Surrogate-model predictions

According to ML-predicted HSE06, C on O's site next to interstitial Cu in α-Al2O3 has a binding energy of the complex formed via C_O(0) + Cu_i(+1) → C_O–Cu_i(+1) of 1.6 eV.
At the ML-estimated HSE06 level, a nearest-neighbor pair of a K atom at an interstitial site and a vacancy on the Si site in α-quartz SiO2 (remark: shallow levels aren't counted) shows a transition level for -2/-3 relative to the VBM of 5.34 eV.
According to ML-estimated HSE, Al substituting for Ti paired with interstitial vanadium in tetragonal SrTiO$_{3}$ [I4/mcm] has a pairing energy (positive means attraction) for n-type limit, E$_{F}$ = E$_{c}$ of 0.19 eV.
At the surrogate HSE06 level, the C_Si-P_Si complex in diamond cubic Si [Fd-3m] (remark: shallow levels aren't counted) shows a +1/0 ionization level above the VBM of 0.66 eV.
According to ML-predicted HSE06, interstitial Cl next to interstitial Cu in bixbyite Y2O3 has a reaction energy gain for Cl_i(0) + Cu_i(+1) → Cl_i–Cu_i(+1) of 0.58 eV.
At the ML-HSE06 level, the Ca_In-Sn_In pair in zinc-blende InP [F-43m] shows a pair binding energy for a Fermi level at the conduction band's bottom of 0.3 eV.
At the ML-predicted HSE06 level, a nearest-neighbor pair of a manganese interstitial and substitutional tellurium on the germanium sublattice in germanium (remark: shallow levels aren't counted) shows a E(+3/+2) − E_VBM of 0.1 eV.
At the ML-HSE06 level, Ta on Si's site next to Ti on C's site in 4H-SiC shows a pair binding energy (Ta_Si(+1) + Ti_C(0) → Ta_Si–Ti_C(+1)) of 0.69 eV.